Learned estimates of DFT results for possibly hypothetical materials (not simulated directly).

Fm-3m PrN(100) on P3221 SiO2(10-10); ML-r2SCAN+rVV10 (remark: this method failed a lab check); ideal work of separation: 2.5 J/m²